Estimated by a model fitted to DFT

Formula  Method  Work of separation [J/m²]
Y3Ge5(001) [Fdd2]/In(110) [I4/mmm] interface  ML-predicted r2SCAN+rVV10  1.17